{"formula": "BaLa2O4", "sg": "Cmcm", "xc": "ML-r2SCAN meta-GGA", "remark": "without LO-TO splitting", "top optical phonon [cm-1]": 511}
{"formula": "Rb4SiS4", "sg": "#8", "xc": "ML-r2SCAN meta-GGA", "bulk modulus [GPa]": 18.4}
{"formula": "BaCl2(001) on a PdSe(001) substrate", "xc": "ML-r²SCAN+rVV10", "remark": "this method failed a lab check", "work of separation [J/m²]": 0.54}
{"formula": "W2NbFe8Al", "sg": "#160", "case": "(0001) face", "xc": "ML-r2SCAN meta-GGA", "adsorption energy of H by r2SCAN [eV]": -0.74}
{"formula": "monoclinic Ga2O3(100) contacted by LaSe(100)", "xc": "ML-r²SCAN+rVV10 with HSE06 band edges", "remark": "this method failed a lab check", "electron barrier [eV]": -0.17}
{"formula": "ZrAg3", "sg": "#194", "xc": "ML-r2SCAN meta-GGA", "bulk modulus [GPa]": 115}
{"formula": "Ca2AgBS4", "sg": "#42", "xc": "ML-r2SCAN meta-GGA", "remark": "without LO-TO splitting", "top optical phonon [cm-1]": 672}
{"formula": "Na4NiPdP12", "sg": "#123", "xc": "ML-HSE06 hybrid DFT", "electronic permittivity": 7.75}
{"formula": "Al0.75In0.25P/Ge0.78125Si0.21875 heterojunction, (001) orientation, at the in-plane lattice constant of Si0.25Ge0.75", "xc": "ML-HSE06 + spin-orbit coupling", "remark": "this method failed a lab check", "electron barrier from the first layer into the second [eV]": 0.21}
{"formula": "melt-quenched amorphous Al0.38Hf0.22Ti0.21Bi0.19Ox", "xc": "ML-r²SCAN+rVV10", "remark": "a learned potential made the glass", "formation energy [eV/atom]": -3.05}
{"formula": "melt-quenched amorphous Si0.47B0.45Hf0.08Ox", "xc": "ML-r²SCAN with HSE06's shift", "remark": "a learned potential made the glass; this method failed a lab check", "predicted Tauc gap [eV]": 6.89}
{"formula": "amorphous Si49Hf31Y20 oxide", "xc": "ML-r²SCAN with HSE06's shift", "remark": "a learned potential made the glass; this method failed a lab check", "predicted Tauc gap [eV]": 6.11}
{"formula": "InMoO4H", "sg": "#12", "xc": "ML-r2SCAN meta-GGA", "mean electron mass [m_e]": 4.0}
{"formula": "Sr4HfZrPt2O12", "sg": "P2", "xc": "ML-r2SCAN meta-GGA", "hole mass [m_e]": 2.69}
{"formula": "C8H12F6N4O6S2Zn", "sg": "#2", "xc": "ML-HSE06 hybrid DFT", "predicted band gap [eV]": 5.94}
{"formula": "amorphous Ge46As12Si42", "xc": "ML-r2SCAN meta-GGA", "remark": "a learned potential made the glass", "static dielectric constant": 17.5}